Estimates for ideal, clean interfaces

Task: estimate the estimated r2SCAN+rVV10 result for P$\bar{3}$m1 Sc$_2$C(01$\bar{1}$1) on top of Cmcm FeAl$_6$(100).
Answer: work of separation 2.41 J/m²

Q: What does estimated r2SCAN+rVV10 give for Pnma Pt$_3$Ge$_2$(100) on top of P2$_1$/c BaO$_2$H$_2$(001) (remark: this method failed a lab check: work of separation)?
A: The work of separation is 0.86 J/m².

Task: estimate the estimated r2SCAN+rVV10 result for I4/mcm Zr$_2$Ni(101) on top of P6$_3$/mmc Tl(0001).
Answer: work of separation 1.99 J/m²

Task: estimate the estimated r2SCAN+rVV10 result for P42/mnm MgSb2O6(001) on Fm-3m BaS(100).
Answer: work of separation 1.89 J/m²

Q: What does estimated r2SCAN+rVV10 give for Fm$\bar{3}$m HfB$_{12}$(100) on top of Pnma HfSi(210)?
A: The work of separation is 3.48 J/m².

Q: What does estimated r2SCAN+rVV10 give for Pnnm CuSe$_2$(010) on top of P$\bar{3}$m1 Ag$_2$BaS$_2$(0001) (remark: this method failed a lab check: work of separation)?
A: The work of separation is 0.56 J/m².

Q: What does estimated r2SCAN+rVV10 give for R-3m Sb(0001) on Pm-3m AuZn(110)?
A: The work of separation is 0.85 J/m².

Q: What does estimated r2SCAN+rVV10 give for Cmce Ga(111) on P42/mnm MnO2(100) (remark: this method failed a lab check: work of separation)?
A: The work of separation is 1.8 J/m².

Task: estimate the estimated r2SCAN+rVV10 result for the Ir(001)–Ti-terminated Ti$_3$SiC$_2$(0001) (312 MAX type) interface (remark: this method has passed no lab check, and failed one on pairs that react).
Answer: work of separation 6.81 J/m²

Task: estimate the estimated r2SCAN+rVV10 result for P4/nmm ZrS(001) on top of I4/mmm Y$_2$BiO$_2$(101).
Answer: work of separation 0.97 J/m²

Task: estimate the estimated r2SCAN+rVV10 result for Pm$\bar{3}$m YPd$_3$(111) on top of P4$_1$2$_1$2 SiO$_2$(101) (remark: this method failed a lab check: work of separation).
Answer: work of separation 2.55 J/m²

Task: estimate the estimated r2SCAN+rVV10 result for P6$_3$/mmc AlTi$_4$N$_3$(0001) on top of Pm$\bar{3}$m NdHg(111).
Answer: work of separation 2.75 J/m²

Q: What does estimated r2SCAN+rVV10 give for Pm$\bar{3}$m HoHg(111) on top of Fm$\bar{3}$m NiSi$_2$(111)?
A: The work of separation is 2.64 J/m².

Q: What does estimated r2SCAN+rVV10 give for Fm$\bar{3}$m PbTe(100) on top of I$\bar{4}$2d AgGaTe$_2$(110)?
A: The work of separation is 0.43 J/m².

Q: What does estimated r2SCAN+rVV10 give for P$\bar{6}$2m Pd$_2$Si(0001) on top of Pnnm RuAs$_2$(001) (remark: this method failed a lab check: work of separation)?
A: The work of separation is 2.55 J/m².

Q: What does estimated r2SCAN+rVV10 give for Pm$\bar{3}$m ScRh$_3$(111) on top of P4/nmm BiOCl(001) (remark: this method failed a lab check: work of separation)?
A: The work of separation is 0.79 J/m².

Q: What does estimated r2SCAN+rVV10 give for Pm-3m FeCo(110) on P63/mmc Zr(0001)?
A: The work of separation is 4.48 J/m².

Task: estimate the estimated r2SCAN+rVV10 result for Pm-3m TiRu(110) on Cmce LaOS(201) (remark: this method failed a lab check: work of separation).
Answer: work of separation 2.55 J/m²

Task: estimate the estimated r2SCAN+rVV10 result for Im$\bar{3}$m W(111) on top of Fm$\bar{3}$m Rh(111).
Answer: work of separation 5.29 J/m²

Q: What does estimated r2SCAN+rVV10 give for P63/mcm Ti5Si3(0001) on C2/m TaTe2(20-1)?
A: The work of separation is 1.94 J/m².

Q: What does estimated r2SCAN+rVV10 give for Fm$\bar{3}$m YH$_2$(111) on top of Pnma SrCaGe(101) (remark: this method failed a lab check: work of separation)?
A: The work of separation is 0.99 J/m².

Q: What does estimated r2SCAN+rVV10 give for P6$_3$/mmc Os(10$\bar{1}$1) on top of Fm$\bar{3}$m KI(110) (remark: this method failed a lab check: work of separation)?
A: The work of separation is 0.77 J/m².

Task: estimate the estimated r2SCAN+rVV10 result for P4/mbm V$_3$B$_2$(100) on top of Pnma Mg$_2$SiO$_4$(101) (remark: this method failed a lab check: work of separation).
Answer: work of separation 2.83 J/m²

Task: estimate the estimated r2SCAN+rVV10 result for Pm$\bar{3}$m FeNi$_3$(100) on top of Fd$\bar{3}$m ZnAl$_2$O$_4$(100) (remark: this method failed a lab check: work of separation).
Answer: work of separation 2.39 J/m²

Task: estimate the estimated r2SCAN+rVV10 result for P6$_3$/mmc Dy(0001) on top of Pnma GdGaO$_3$(001) (remark: this method failed a lab check: work of separation).
Answer: work of separation 2.34 J/m²

Task: estimate the estimated r2SCAN+rVV10 result for Cmcm YGe$_3$(010) on top of P6/mmm NbAu$_2$(10$\bar{1}$0).
Answer: work of separation 4.12 J/m²

Task: estimate the estimated r2SCAN+rVV10 result for P-3m1 AgScSe2(10-12) on I-4 BPO4(100).
Answer: work of separation 0.31 J/m²

Q: What does estimated r2SCAN+rVV10 give for I4$_1$/amd YSi$_2$(103) on top of F$\bar{4}$3m SiGe(110) (remark: this method failed a lab check: work of separation)?
A: The work of separation is 1.65 J/m².

Task: estimate the estimated r2SCAN+rVV10 result for Fm$\bar{3}$m VH$_2$(111) on top of I4/mmm Pt$_2$Si(101).
Answer: work of separation 2.08 J/m²

Q: What does estimated r2SCAN+rVV10 give for Fm$\bar{3}$m LiF(100) on top of F$\bar{4}$3m InAs(100)?
A: The work of separation is 0.29 J/m².

Task: estimate the estimated r2SCAN+rVV10 result for F$\bar{4}$3m BN(110) on top of Pnma GeS(100).
Answer: work of separation 0.39 J/m²

Q: What does estimated r2SCAN+rVV10 give for P-31c Ti3O(0001) on Pm-3m TmTl(100)?
A: The work of separation is 3.37 J/m².